# Neural-network predictions (not calculations)

We ran ML-r2SCAN with HSE06 band edges on the point defect F_{O} in rhombohedral NiCdMg8O10 (R-3m) (under the most favorable growth conditions for the defect) (remark: further charges may be stable) and found that its defect formation energy at mid-gap is 0.85 eV. We ran ML-r2SCAN+rVV10 with HSE06 band edges on the point defect B_{Si} in tetragonal CdCuAgSiTe4 (I-4) (under the most favorable growth conditions for the defect) (remark: further charges may be stable) and found that its defect formation energy at mid-gap is 0.87 eV. We ran ML-r2SCAN with HSE06 band edges on Cl on F's site in KHF2 (I4/mcm) (in the growth that favours it most) (remark: further charges may be stable) and found that its defect formation energy at mid-gap is 1.03 eV. We ran an ML model of the study of a defect (r2SCAN, against HSE06's band edges) on the point defect N_{Si} in hexagonal SiC (P6_3mc) (remark: further charges may be stable) and found that its defect formation energy E_f (E_F at midgap, most favorable chemical potentials) is 7.13 eV. When the point defect Ge_{Al} in tetragonal ordered AlSb0.5As0.5 (P-4m2) (under the most favorable growth conditions for the defect) is calculated with ML-r2SCAN+rVV10 with HSE06 band edges (remark: further charges may be stable), the defect formation energy at mid-gap is 0.75 eV. When Ag vacancy in Ag2HgGeS4 (Pmn21) (in the growth that favours it most) is calculated with ML-r2SCAN with HSE06 band edges (remark: further charges may be stable), the defect formation energy at mid-gap is 0.34 eV. When the point defect Zn_{Cu} in tetragonal Cu3PSe4 (I-42m) (under the most favorable growth conditions for the defect) is calculated with ML-r2SCAN with HSE06 band edges (remark: further charges may be stable), the defect formation energy at mid-gap is 0.75 eV. When the point defect N_{O} in monoclinic Al2Ge5O13 (C2/c) (under the most favorable growth conditions for the defect) is calculated with ML-r2SCAN with HSE06 band edges (remark: further charges may be stable), the defect formation energy at mid-gap is 2.66 eV.